Task: estimate the ML-DD-RSH-CAM result for Zn on O's site in Zn6Ga2O9 [P-31m] (remark: further charges may be stable).
Answer: (0/-) defect level above the top of the valence band 4.02 eV

Task: estimate the ML-DFT-HSE06 result for a substitutional Cl impurity at the O site in Fe4Al2O9 [#165] (remark: further charges may be stable).
Answer: (0/-) defect level above the top of the valence band 3.50 eV

Task: estimate the ML-r2SCAN with HSE06 band edges result for Cr on Cs's site in Cs6NpO6 [R-3] (remark: further charges may be stable).
Answer: (0/-) defect level above the top of the valence band 2.98 eV

Q: What does ML-DFT-HSE06 give for a substitutional N impurity at the O site in Ag2SO3 (silver sulfite) [#14] (remark: further charges may be stable)?
A: The (0/-) defect level above the top of the valence band is 0.96 eV.

Task: estimate the ML-DFT-HSE06 result for the Br self-interstitial in Mg2BrCl3 [#166] (remark: further charges may be stable).
Answer: (0/-) defect level above the top of the valence band 3.00 eV

Task: estimate the ML-DFT-HSE06 result for a substitutional N impurity at the O site in CaC2O4 (calcium oxalate) [#53] (remark: further charges may be stable).
Answer: (0/-) defect level above the top of the valence band 3.21 eV

Task: estimate the ML-r2SCAN with HSE06 band edges result for a substitutional Cl impurity at the O site in CaInBiSeO6 [#182] (remark: further charges may be stable).
Answer: (0/-) defect level above the top of the valence band 2.36 eV

Task: estimate the ML-r2SCAN with HSE06 band edges result for interstitial Nb in KGeNbO5 [Pnma] (remark: further charges may be stable).
Answer: (0/-) defect level above the top of the valence band 4.32 eV

Q: What does ML-r2SCAN with HSE06 band edges give for a substitutional Ni impurity at the Al site in Al3O3(VO4) [#160] (remark: further charges may be stable)?
A: The (0/-) defect level above the top of the valence band is 2.36 eV.

Q: What does ML-r2SCAN+rVV10 with HSE06 band edges give for a substitutional N impurity at the Te site in Mg6Sc6GaAgHg2Te19 [#1] (remark: further charges may be stable)?
A: The (0/-) defect level above the top of the valence band is 0.09 eV.

Q: What does ML-r2SCAN with HSE06 band edges give for a vacant Zr site in Ba2Zr7O16 [#148] (remark: further charges may be stable)?
A: The (0/-) defect level above the top of the valence band is 1.72 eV.

Q: What does ML-DFT-HSE06 give for a substitutional In impurity at the Al site in Cs2NaAlH6 [#166] (remark: further charges may be stable)?
A: The (0/-) defect level above the top of the valence band is 3.76 eV.

Task: estimate the ML-DD-RSH-CAM result for S vacancy in LiCuGaAlS4 [I-4] (remark: further charges may be stable).
Answer: (0/-) defect level above the top of the valence band 3.46 eV

Task: estimate the ML-DFT-HSE06 result for a substitutional Ni impurity at the Zn site in Cd7ZnTe8 [#216] (remark: further charges may be stable).
Answer: (0/-) defect level above the top of the valence band 1.12 eV

Task: estimate the ML-r2SCAN with HSE06 band edges result for a vacant O site in BaBe(CO3)F2 [#176] (remark: further charges may be stable).
Answer: (0/-) defect level above the top of the valence band 7.14 eV

Task: estimate the ML-DFT-HSE06 result for a substitutional P impurity at the Cr site in CrO3 (chromium trioxide) [#40] (remark: further charges may be stable).
Answer: (0/-) defect level above the top of the valence band 2.31 eV

Task: estimate the ML-DFT-HSE06 result for Zr on Sc's site in Sc2O3 [Ia-3] (remark: further charges may be stable).
Answer: (0/-) defect level above the top of the valence band 5.31 eV

Q: What does ML-DFT-HSE06 give for an O-on-F antisite in Rb2Hf3OF12 [#14] (remark: further charges may be stable)?
A: The (0/-) defect level above the top of the valence band is 2.92 eV.

Task: estimate the ML-r2SCAN with HSE06 band edges result for a Ca-on-N antisite in KCa2TcN4 [#31] (remark: further charges may be stable).
Answer: (0/-) defect level above the top of the valence band 2.81 eV

Task: estimate the ML-r2SCAN with HSE06 band edges result for a substitutional F impurity at the O site in ringwoodite (magnesium orthosilicate) (remark: further charges may be stable).
Answer: (0/-) defect level above the top of the valence band 6.04 eV

Q: What does ML-DFT-HSE06 give for a substitutional N impurity at the S site in BS (boron monosulfide) [#166] (remark: further charges may be stable)?
A: The (0/-) defect level above the top of the valence band is 0.68 eV.

Task: estimate the ML-DFT-HSE06 result for a substitutional S impurity at the P site in AlGeP [#156] (remark: further charges may be stable).
Answer: (0/-) defect level above the top of the valence band 1.27 eV

Task: estimate the ML-DFT-HSE06 result for a substitutional As impurity at the Se site in Cd3Te2Se [#9] (remark: further charges may be stable).
Answer: (0/-) defect level above the top of the valence band 0.31 eV

Q: What does ML-DFT-HSE06 give for a substitutional S impurity at the Br site in NbSeBr3 [#13] (remark: further charges may be stable)?
A: The (0/-) defect level above the top of the valence band is 0.86 eV.

Q: What does ML-DFT-HSE06 give for N on Te's site in AgCuInAlTe4 [I-4] (remark: further charges may be stable)?
A: The (0/-) defect level above the top of the valence band is 0.03 eV.

Q: What does ML-r2SCAN with HSE06 band edges give for a substitutional F impurity at the O site in BaZrO3 (barium zirconate) [#221] (remark: further charges may be stable)?
A: The (0/-) defect level above the top of the valence band is 4.87 eV.

Task: estimate the ML-DD-RSH-CAM result for a substitutional Mg impurity at the Ga site in AgGaS2 (silver gallium sulfide) [#33] (remark: further charges may be stable).
Answer: (0/-) defect level above the top of the valence band 0.32 eV

Task: estimate the ML-DFT-HSE06 result for a vacant Sn site in SnGeSe4 [#65] (remark: further charges may be stable).
Answer: (0/-) defect level above the top of the valence band 0.48 eV

Q: What does ML-DFT-HSE06 give for a substitutional Fe impurity at the Mg site in Li2MgSi [#215] (remark: further charges may be stable)?
A: The (0/-) defect level above the top of the valence band is 0.37 eV.

Q: What does ML-r2SCAN with HSE06 band edges give for Al on Cd's site in CdAl2O4 [P21/c] (remark: further charges may be stable)?
A: The (0/-) defect level above the top of the valence band is 4.53 eV.

Q: What does ML-r2SCAN with HSE06 band edges give for a substitutional Li impurity at the Mg site in MgCrO4 (magnesium chromate) [#63] (remark: further charges may be stable)?
A: The (0/-) defect level above the top of the valence band is 0.88 eV.

Task: estimate the ML-DD-RSH-CAM result for Mg on Al's site in Ca3AlF9 [Pnma] (remark: further charges may be stable).
Answer: (0/-) defect level above the top of the valence band 4.25 eV